| Formula | Theory | Remark | Interface separation energy [J m-2] |
|---|---|---|---|
| yttrium orthosilicate (10-1) (C2/c) covered by scandium diboride (10-11) (P6/mmm) | ML-r2SCAN+rVV10 | this method failed a lab check | 1.39 |